Throughout this document, values are a machine-learned model's estimates of what the named functional would produce, not calculations or measurements. Some random noise has been added.

Estimated binding energy (positive if they attract) (between neutral defects) for a Sc interstitial adjacent to a Mo interstitial in wurtzite OZn (estimated HSE06): 0.59 eV.
[estimated r2SCAN+rVV10] The relaxed film-substrate work of separation for B-terminated aluminium diboride-type ZrB₂(0001) covered first with fluorine at 12.6 atoms per nm² and then with RuAl(110) (remark: this method has passed no lab check, and failed one on pairs that react) is 0.3 J m⁻².
Next is substitutional sulfur on the Si site at the buried interface of Ta₅B₆-covered Si(110) (remark: an idealized interface), where estimated r2SCAN puts the interfacial segregation energy (energy at the preferred interface site, taking the semiconductor interior as zero) at -2.1 eV.
Estimated r2SCAN predicts the interfacial dopant segregation energy for YC₂ on Si(110) with one oxygen atom in an interstitial position at the interface (remark: an idealized interface) to be -0.2 eV.
The segregation energy per dopant atom that estimated r2SCAN assigns to one palladium atom in an interstitial position at an interface site in the Zr₅Ge₃ (Mn5Si3 type)/SiGe(110) stack (remark: an idealized interface) is -1.7 eV.
For reference, the estimated r2SCAN+rVV10 separation energy per unit area (after relaxation, impurity kept on the side that minimizes the energy) for the Pd(111)/rock salt-type TiN(001) interface after the addition of hydrogen at an areal density of 3.4 nm^-2 (remark: this method has passed no lab check, and failed one on pairs that react) is 2.3 J m⁻².
Question: For the Bi-Na pair (Bi_O–Naᵢ) in wurtzite BeO, what is the pairing energy (neutral defects, energy cost of separating the pair) in estimated HSE06? Answer: 3.90 eV.
The table lists the estimated HSE06 binding energy (positive if they attract) (between neutral defects) for the Nᵢ–Cu(Si) pair in zincblende Si₀.₅Ge₀.₅ (ordered mixed crystal) as 0.9 eV.
For the Ca₅Ge₃ (relaxed from COD 1525750)/SiGe(100) interface with interstitial vanadium (remark: an idealized interface), the estimated r2SCAN bulk-to-interface segregation energy is -0.9 eV.
The estimated r2SCAN functional places the dopant segregation energy (positive if the dopant prefers the semiconductor interior to every interface site) for the Co_i defect at the interface of SnO₂ on Si(100) (remark: an idealized interface; a learned potential made the glass) at -0.6 eV.
We report the estimated HSE06 binding energy (positive if they attract) (between neutral defects) for the Na_Ge–Sn_Si pair in zinc-blende SiGe (F-43m, No. 216, ordered mixed crystal) as 1.13 eV.
